| crystal | space group | system | theory | remark | transition level ε(+/0) measured from the VBM [eV] |
|---|---|---|---|---|---|
| titanite-type AlCaSiO4F | - | Li at the Ca position (Li_Ca) | ML-r2SCAN with HSE06 band edges | further charges may be stable | 0.37 |
| strontium nitride hydride | No. 166 | Sr self-interstitial (Sr_i) | ML-r2SCAN with HSE06 band edges | further charges may be stable | 2.40 |
| Pt4CdS5 | No. 119 | S on the Pt site (S_Pt) | ML-r2SCAN with HSE06 band edges | further charges may be stable | 0.63 |
| Au2Se3O10 | No. 36 | N at the O position (N_O) | ML-DD-RSH-CAM | further charges may be stable | 2.01 |
| Lu2BaO4 | No. 62 | Cl at the O position (Cl_O) | ML-r2SCAN with HSE06 band edges | further charges may be stable | 4.69 |
| Ba2GeO4 | P21/c | interstitial O | ML-DFT-HSE06 | further charges may be stable | 1.05 |
| HgAg4Ge2S7 | No. 9 | Hg on the Ag site (Hg_Ag) | ML-DFT-HSE06 | further charges may be stable | 1.63 |
| zinc antimonate | No. 60 | W at the Sb position (W_Sb) | ML-DFT-HSE06 | further charges may be stable | 2.94 |